These calculated values have been blurred a little, so none is exact

Formula	Case	Method	Remark	Migration barrier in all three dimensions [eV]
zincblende BAs	migration of the C interstitial, neutral charge state, unpaired electrons: 2	approximate r²SCAN	If the spin changes on the way, to 0 unpaired electrons, the barrier in r2SCAN could be as low as 0.84 eV; If the spin changes on the way, to 0 unpaired electrons, the barrier in HSE06 could be as low as 0.78 eV	1.11